ML estimates for known or invented materials

We ran ML-r²SCAN+rVV10 on Rb3KS2 (P-4m2) (remark: without LO-TO splitting) and found that its highest zone-center phonon frequency is 185 cm-1.
We ran ML-r²SCAN+U on Ba2 Fe3 O8 Y1 (#123) (remark: without LO-TO splitting) and found that its highest zone-center phonon frequency is 678 cm-1.
When Cu3 Ga2 O12 Sb2 Sr1 (#201) is calculated with ML-r²SCAN (remark: without LO-TO splitting), the highest zone-center phonon frequency is 718 cm-1.
When Cu5O4F (Pma2) is calculated with ML-r²SCAN (remark: without LO-TO splitting), the highest zone-center phonon frequency is 645 cm-1.
We ran ML-r²SCAN+rVV10 on Al2 Sn1 Te1 (#122) (remark: without LO-TO splitting) and found that its highest zone-center phonon frequency is 350 cm-1.
When NaLiSe2Br3Cl3 (Pca21) is calculated with ML-r²SCAN+rVV10 (remark: without LO-TO splitting), the highest zone-center phonon frequency is 349 cm-1.
We ran ML-r²SCAN on B3 Cu4 F12 (#204) (remark: without LO-TO splitting) and found that its highest zone-center phonon frequency is 1108 cm-1.
When Ba1 Er2 O5 Zn1 (#1) is calculated with ML-r²SCAN (remark: without LO-TO splitting), the highest zone-center phonon frequency is 644 cm-1.
When Ba3FeNb2O9 (P-3m1) is calculated with ML-r²SCAN (remark: without LO-TO splitting), the highest zone-center phonon frequency is 769 cm-1.
When Mo2SbO6 (P42/mnm) is calculated with ML-PBEsol+U (remark: without LO-TO splitting), the highest zone-center phonon frequency is 735 cm-1.
When Bi2 Hg3 P4 (#157) is calculated with ML-r²SCAN+rVV10 (remark: without LO-TO splitting), the highest zone-center phonon frequency is 349 cm-1.
We ran ML-r²SCAN on Mg2 O4 Pt1 (#74) (remark: without LO-TO splitting) and found that its highest zone-center phonon frequency is 657 cm-1.
When YAsF8 (P21/m) is calculated with ML-r²SCAN (remark: without LO-TO splitting), the highest zone-center phonon frequency is 764 cm-1.
When In1 Sn3 Zn5 (#193) is calculated with ML-r²SCAN (remark: without LO-TO splitting), the highest zone-center phonon frequency is 188 cm-1.
When Ba3 Co2 Mo2 O10 (#1) is calculated with ML-r²SCAN+U (remark: without LO-TO splitting), the highest zone-center phonon frequency is 768 cm-1.
We ran ML-r²SCAN on O8 Pb1 Sn1 V2 (#128) (remark: without LO-TO splitting) and found that its highest zone-center phonon frequency is 961 cm-1.
We ran ML-r²SCAN on Mn1 S5 Sr2 Ti1 (#36) (remark: without LO-TO splitting) and found that its highest zone-center phonon frequency is 390 cm-1.
When In2 O6 Sn1 Zn1 (#160) is calculated with ML-r²SCAN+rVV10 (remark: without LO-TO splitting), the highest zone-center phonon frequency is 667 cm-1.
When Cu2 Mo1 O6 (#13) is calculated with ML-r²SCAN (remark: without LO-TO splitting), the highest zone-center phonon frequency is 891 cm-1.
We ran ML-r²SCAN+U on Cr1 Mg1 O3 (#44) (remark: without LO-TO splitting) and found that its highest zone-center phonon frequency is 723 cm-1.
We ran ML-r²SCAN+U on Ga2PCrO6 (R3) (remark: without LO-TO splitting) and found that its highest zone-center phonon frequency is 868 cm-1.
We ran ML-r²SCANh on Br1 Cl3 Ge2 Se2 Si6 (#17) (remark: without LO-TO splitting) and found that its highest zone-center phonon frequency is 545 cm-1.
We ran ML-r²SCAN on Fe9 Nb2 Y1 (#166) (remark: without LO-TO splitting) and found that its highest zone-center phonon frequency is 351 cm-1.
When O20 Sr5 Ta6 (#8) is calculated with ML-r²SCAN (remark: without LO-TO splitting), the highest zone-center phonon frequency is 908 cm-1.